Estimated by a model fitted to DFT

## ZB GaAs, arsenic on the gallium site paired with substitutional tin on the gallium sublattice
ML-predicted HSE06 results
binding energy of the complex formed via As_Ga(+2) + Sn_Ga(+1) → As_Ga–Sn_Ga(+3): -0.58 eV